Machine-learning estimates for real and hypothetical materials.

- amorphous Si–Na–B–O (30.8 at.% Si, 2.1 at.% Na, 1.7 at.% B and 65.3 at.% O): ML-r²SCAN+rVV10 (remark: a learned potential made the glass) energy of formation -2.93 eV atom⁻¹
- amorphous As48Sb8Se21Te23: an ML model of a learned potential density 4.95 g/cm3